crystal & space group & method & static refractive index n(0) \\
\hline
RbCuTiS3 & Cmcm & ML-r2SCAN shifted to the HSE06 gap & 2.99 \\
CrMg$_{2}$EuH$_{8}$ & P-3m1 & ML-r2SCAN shifted to the HSE06 gap & 2.30 \\
Mg2(OH)2IBr & Cm & ML-r2SCAN shifted to the HSE06 gap & 1.76 \\
PaCs$_{3}$Cl$_{6}$ & P2$_{1}$/c & ML-r2SCAN+rVV10 shifted to the HSE06 gap & 1.69 \\
TiAcKS$_{4}$ & P2$_{1}$/m & ML-r2SCAN+rVV10 shifted to the HSE06 gap & 2.25 \\
FeNa$_{2}$P$_{2}$O$_{7}$ & P2$_{1}$ & ML-r2SCAN+U shifted to the HSE06 gap & 1.581 \\
InYSr$_{2}$S$_{5}$ & Cmc2$_{1}$ & ML-r2SCAN+rVV10 shifted to the HSE06 gap & 2.32 \\
RbTl(BH4)2 & R-3m & ML-r2SCAN shifted to the HSE06 gap & 1.70 \\
Li2AuF5 & C2/c & ML-r2SCAN+U shifted to the HSE06 gap & 1.596 \\
Au$_{2}$CuKS$_{2}$ & C2/m & ML-r2SCAN+rVV10 shifted to the HSE06 gap & 2.49 \\
TiRbKS$_{3}$ & P-1 & ML-r2SCAN+rVV10 shifted to the HSE06 gap & 2.14 \\
CdGa4V2O10 & P1 & ML-r2SCAN+U shifted to the HSE06 gap & 2.01 \\
C15H14FMoO2 & C2 & ML-r2SCAN+rVV10 shifted to the HSE06 gap & 1.87 \\
AlBiTeCl$_{4}$ & I-4 & ML-r2SCAN shifted to the HSE06 gap+SOC & 2.22 \\
Te$_{8}$O & Pca2$_{1}$ & ML-r2SCAN+rVV10 shifted to the HSE06 gap & 4.48 \\
PbSn$_{3}$O$_{6}$ & R3m & ML-r2SCAN shifted to the HSE06 gap & 2.17 \\
alpha-PbO2-type ZnF$_{2}$ & - & ML-r2SCAN shifted to the HSE06 gap & 1.510 \\
Mn2P2O7 & C2/m & ML-r2SCAN+U shifted to the HSE06 gap & 1.69 \\
Mo$_{3}$InCaLiO$_{12}$ & P-1 & ML-r2SCAN shifted to the HSE06 gap & 1.97 \\
Mg$_{5}$O$_{12}$As$_{2}$ & P-1 & ML-r2SCAN shifted to the HSE06 gap & 1.64 \\
Be$_{4}$ZrHfCa$_{2}$O$_{10}$ & Immm & ML-r2SCAN shifted to the HSE06 gap & 1.86 \\
ε-ZnO$_{2}$H$_{2}$ & - & ML-r2SCAN shifted to the HSE06 gap & 1.592 \\
Y(OH)2Cl & P21/m & ML-r2SCAN+rVV10 shifted to the HSE06 gap & 1.80 \\
C$_{6}$H$_{10}$Na$_{4}$I$_{4}$N$_{8}$S$_{2}$ & P-1 & ML-r2SCAN+rVV10 shifted to the HSE06 gap & 1.81 \\
TaScTb$_{2}$O$_{7}$ & Imma & ML-r2SCAN shifted to the HSE06 gap & 2.03 \\
Ca$_{2}$O$_{2}$Li$_{2}$BrCl & P3m1 & ML-r2SCAN shifted to the HSE06 gap & 1.74 \\
GaMgRbF$_{6}$ & P31m & ML-r2SCAN shifted to the HSE06 gap & 1.379 \\
ThSbPS$_{6}$ & F-43m & ML-r2SCAN shifted to the HSE06 gap & 2.75 \\
SnHg$_{2}$F$_{6}$ & P-1 & ML-r2SCAN+rVV10 shifted to the HSE06 gap & 1.81 \\
Li2AgSiO4 & Cm & ML-r2SCAN shifted to the HSE06 gap & 2.05 \\
FeYN$_{2}$ & R-3m & ML-r2SCAN shifted to the HSE06 gap & 3.36 \\
H16C7Se4N10 & P3 & ML-r2SCAN+rVV10 shifted to the HSE06 gap & 1.94 \\